# A fitted model's guesses for known or invented materials (not calculations)

According to ML-DFT (r2SCAN), orthorhombic SbRu₂In₂ (113) (Pnma, no. 62) has an electron work function of 4.44 eV.